Approximate values from a learned model for possibly hypothetical materials (not calculations)

formula & symmetry & functional & elastic stiffness C12 [GPa] \\
\hline
Cs$_6$Ag$_2$B$_2$TeS$_4$ & R-3, rhombohedral & ML-r2SCAN & 11 \\
Ta$_4$Co$_3$Mn & P4/mmm, tetragonal & ML-r2SCAN & 153 \\
Ti$_2$NiV & Fm-3m, cubic & ML-r2SCAN & 103 \\
Pd$_2$Pt$_4$Zn$_3$In & P-4m2, tetragonal & ML-r2SCAN & 147 \\
ScMgRh2 & P63/mmc & ML-r2SCAN & 110 \\
ThMnC$_2$ & Amm2, orthorhombic & ML-r2SCAN & 85 \\
NbPd$_6$Ag & Cmmm, orthorhombic & ML-r2SCAN & 154 \\
MnPd14Bi & P4/mmm & ML-r2SCAN & 140 \\
Ba2Pt3AgIn4 & P-4m2 & ML-r2SCAN & 51 \\
Ti$_4$VGe$_3$ & I4/mcm, tetragonal & ML-r2SCAN & 104 \\
ZrNi$_2$Cu & P4/mmm, tetragonal & ML-r2SCAN & 153 \\
Zr2N & P42/mnm & ML-r2SCAN & 144 \\
Y2NiCu3 & P4mm & ML-r2SCAN & 81 \\
LaY$_2$Sn$_3$Pt$_3$ & Pm, monoclinic & ML-r2SCAN & 71 \\
AlZr4N3 & P63/mmc & ML-r²SCAN+rVV10 & 100 \\
Ta$_3$Co & C2/m, monoclinic & ML-r2SCAN & 157 \\